Machine-learning estimates, not calculations

| Compound | Theory | Remark | Work of separation [J/m²] |
|---|---|---|---|
| Li(110)/LiCoO2(0001) stack | ML-r2SCAN+rVV10 | this method failed a lab check: work of separation | 1.62 |
| ZrPtGe (001)/NbIr (110) stack | ML-r2SCAN+rVV10 | - | 4.08 |
| CaSe (100)/BAs (100) stack | ML-r2SCAN+rVV10 | - | 0.27 |
| TaRu (110)/CoSi$_{2}$ (110) stack | ML-r2SCAN+rVV10 | - | 4.4 |
| R-3c NaNO3(11-20) on P-3m1 CaZn2P2(0001) | ML-r2SCAN+rVV10 | - | 0.44 |
| Ir$_{2}$P (110)/Ca$_{3}$GeO (121) stack | ML-r2SCAN+rVV10 | this method failed a lab check: work of separation | 2.09 |
| I41/a BaWO4(001) on P-3m1 BaMg2Sb2(0001) | ML-r2SCAN+rVV10 | - | 0.69 |
| cubic CuI (100)/PbZrO$_{3}$ (001) stack | ML-r2SCAN+rVV10 | - | 0.69 |
| Y$_{2}$C (0001)/BaMoO$_{4}$ (101) stack | ML-r2SCAN+rVV10 | this method failed a lab check: work of separation | 1.69 |
| Fm-3m Ca(100) on Pm-3m CsCl(110) | ML-r2SCAN+rVV10 | this method failed a lab check: work of separation | 0.35 |
| Fe (100)/ZnSe$_{2}$ (100) stack | ML-r2SCAN+rVV10 | this method failed a lab check: work of separation | 2.34 |
| RhSi (110)/TaN (10$\bar{1}$0) (P$\bar{6}$2m) stack | ML-r2SCAN+rVV10 | - | 3.27 |
| P-6m2 WC(10-10) on P213 CoSi(100) | ML-r2SCAN+rVV10 | - | 4.11 |
| ScRh$_{3}$ (111)/BaSb$_{2}$O$_{6}$ (11$\bar{2}$0) stack | ML-r2SCAN+rVV10 | this method failed a lab check: work of separation | 2.59 |
| Pb (111) on a WB (110) substrate | ML-r2SCAN+rVV10 | this method has passed no lab check, and failed one on pairs that react | 1.53 |
| Pn-3m SiC2N4(100) on P63/mmc BaNiO3(11-20) | ML-r2SCAN+rVV10 | - | 0.68 |
| Al (111)/Co$_{2}$Si (100) stack | ML-r2SCAN+rVV10 | - | 4.45 |
| Ho (0001)/VIr$_{3}$ (110) stack | ML-r2SCAN+rVV10 | - | 4.96 |
| R32 Ni3S2(10-11) on Fm-3m SrO(100) | ML-r2SCAN+rVV10 | this method failed a lab check: work of separation | 0.82 |
| Pm-3m TmTl(111) on I4/mmm TiAl3(101) | ML-r2SCAN+rVV10 | - | 2.47 |
| Ca (111) on a ZnTiO$_{3}$ (0001) substrate | ML-r2SCAN+rVV10 | this method failed a lab check: a work of adhesion's change between two substrates | 2.2 |
| Nb$_{3}$Si$_{2}$ (110)/trigonal SiO$_{2}$ (01$\bar{1}$1) stack | ML-r2SCAN+rVV10 | this method failed a lab check: work of separation | 2.12 |
| Rb$_{2}$Te (111)/CaCrO$_{4}$ (110) stack | ML-r2SCAN+rVV10 | - | 0.45 |
| Fm-3m VH2(110) on P63/mmc InGaO3(11-20) | ML-r2SCAN+rVV10 | this method failed a lab check: work of separation | 2.37 |